YCl₃O₁₂ [P6₃/m] by ML-r2SCAN meta-GGA -> speed of longitudinal sound waves 4.16 km/s
La₂AsSe [R3̄m] by ML-r²SCAN+rVV10 -> speed of longitudinal sound waves 4.55 km/s